Estimates, from a fitted model

For each compound: ML-estimated incompressibility [GPa]; ML-estimated enthalpy of formation from the elements [eV/atom]
CaTl2Te4 (Pnma): 24.8 -0.62
Ho3AlGe3: 86 -0.83
barium lead hafnium oxide (Ba<sub>0.74</sub>Pb<sub>0.26</sub>HfO<sub>3</sub>): 155 -3.44
intermetallic CeSn<sub>5</sub>Rh (P4/mmm, #123): 80 -0.56
samarium gallium oxide (SmGaO<sub>3</sub>): 185 -3.09
Ba<sub>0.87</sub>O<sub>0.13</sub>Ag<sub>0.67</sub>: 24.2 -0.57
YbCo0.97Fe0.03: 70 -0.17
CsZn2CdH7: 16.1 -0.08
Ga3Te2 (R-3m): 36.8 -0.34
LaTeF: 71 -2.99
iron nickel hydride (FeNi<sub>2</sub>H<sub>6</sub>): 130 0.02
LiMgO2: 103 -2.40
intermetallic Ca<sub>1.56</sub>Co<sub>0.44</sub>: 22.4 -0.02
manganese zinc selenide (Mn<sub>0.02</sub>Zn<sub>0.98</sub>Se): 64 -0.85
manganese molybdenum antimonide (Mn<sub>2</sub>Mo<sub>3</sub>Sb): 160 -0.05
Zr<sub>2</sub>CS<sub>0.75</sub>Se<sub>0.25</sub>: 174 -1.55